Surrogate-model predictions

Within ML-r2SCAN+rVV10, TaO2(100)/Sb(0001) is found to have a work of separation W_sep of 0.3 J/m2.

Fm-3m Rh(111) on P21/c Pt5Se4(001) was studied in ML-r2SCAN+rVV10, where its work of separation W_sep equals 2.3 J/m2.